Estimated by a model fitted to DFT

ML-HSE06 predicts that Al on Hf's site next to As on O's site in HfO2 (Pca21) (remark: shallow levels aren't counted) has a (0/2+) level relative to the valence band maximum of 2.65 eV.

ML-HSE06 gives the tungsten-vacancy pair (W<sub>Zr</sub>–Vac<sub>O</sub>) in ordered Hf<sub>0.5</sub>Zr<sub>0.5</sub>O<sub>2</sub> (#7) (an ordered alloy) (remark: shallow levels aren't counted) a (2+/3+) level relative to the valence band maximum of 3.16 eV.